## Er6Cr6CuNi2S6O42 (space group P-1)
ML-r2SCAN and HSE06 results
electronic permittivity: 3.5

## RaBa₆O(PO₄)₄ (space group #166)
ML-r2SCAN meta-GGA results
shear modulus: 34 GPa